Compound	Method	Remark	n-SBH [eV]
Fe3Pt/3C-SiC(100) stack	ML-r2SCAN with HSE06 band edges	this method failed a lab check	0.56
Zr6FeAl2/Si(110) stack, with Ti segregation	ML-r2SCAN with HSE06 band edges	this method failed a lab check	0.29
ErZn12 on InP(001)	ML-r2SCAN with HSE06 band edges	this method failed a lab check; 4f levels left out	0.22
NbSn2 on α-Ga2O3(0001)	ML-r2SCAN with HSE06 band edges	this method failed a lab check	1.13
HfRh/Ge(100) stack	ML-r2SCAN with HSE06 band edges	this method failed a lab check	0.48
Ta2Co/ZnO(0001) stack	ML-r2SCAN with HSE06 band edges	this method failed a lab check	-0.77
TaNi3/c-BN(110) stack	ML-r2SCAN with HSE06 band edges	this method failed a lab check	3.03
Ni3Ge/ZnTe(001) stack	ML-r2SCAN with HSE06 band edges	this method failed a lab check	1.30
Zr2Rh/N-terminated diamond(100) stack	ML-r2SCAN with HSE06 band edges	this method failed a lab check	3.59
Sc5Si3/Si(111) stack, with S segregation	ML-r2SCAN with HSE06 band edges	this method failed a lab check	0.26
Ti3Cu4 on GaP(110)	ML-r2SCAN with HSE06 band edges	this method failed a lab check	1.13
AuGa/AlSb(001) stack	ML-r2SCAN with HSE06 band edges	this method failed a lab check	1.03
ScPt/GaSb(110) stack	ML-r2SCAN with HSE06 band edges	this method failed a lab check	0.25
NiZn on Si(111)	ML-r2SCAN with HSE06 band edges	this method failed a lab check	0.52
Zr2Si/N-terminated diamond(100) stack	ML-r2SCAN with HSE06 band edges	this method failed a lab check	3.47
Ni4B3 on In2AsP(110)	ML-r2SCAN with HSE06 band edges	this method failed a lab check	-0.15
ScRh/β-Ga2O3(010) stack	ML-r2SCAN with HSE06 band edges	this method failed a lab check	0.05
YZn on 6H-SiC(000-1)	ML-r2SCAN with HSE06 band edges	this method failed a lab check	1.87
TiH2/Ga2AsP(110) stack	ML-r2SCAN with HSE06 band edges	this method failed a lab check	0.86
V3Pt/Si(100) stack, with Pt segregation	ML-r2SCAN with HSE06 band edges	this method failed a lab check	0.64
RuGa/O-terminated diamond(100) stack	ML-r2SCAN with HSE06 band edges	this method failed a lab check	3.55
HfW2/Si(100) stack, with Be segregation	ML-r2SCAN with HSE06 band edges	this method failed a lab check	0.34
TaSn2/Si(111) stack	ML-r2SCAN with HSE06 band edges	this method failed a lab check	0.55
IrSn/β-Ga2O3(001) stack	ML-r2SCAN with HSE06 band edges	this method failed a lab check	0.98
Hf5Ge3/ZnSe(001) stack	ML-r2SCAN with HSE06 band edges	this method failed a lab check	0.89
Ni2In/diamond(100) stack	ML-r2SCAN with HSE06 band edges	this method failed a lab check	4.35
Fe3Si on ZnO(10-10)	ML-r2SCAN with HSE06 band edges	this method failed a lab check	-0.12
ZrSi/O-terminated diamond(111) stack	ML-r2SCAN with HSE06 band edges	this method failed a lab check	3.48
PdIn/AlN(000-1) stack	ML-r2SCAN with HSE06 band edges	this method failed a lab check	3.73
Y5Si3 on diamond(111)	ML-r2SCAN with HSE06 band edges	this method failed a lab check	4.03
MnNi3/Si(110) stack, with N segregation	ML-r2SCAN with HSE06 band edges	this method failed a lab check	0.57
HfRu/CdTe(110) stack	ML-r2SCAN with HSE06 band edges	this method failed a lab check	0.02